Approximate values from a learned model for materials that may not exist

Q: What does ML-DFT-r2SCAN give for Ba3Ag2O5 in Immm?
A: The modulus of elasticity in shear is 41 GPa.

Task: estimate the ML-DFT-r2SCAN result for Na11Mg6Al15As4Se8S20 in No. 111.
Answer: modulus of elasticity in shear 21 GPa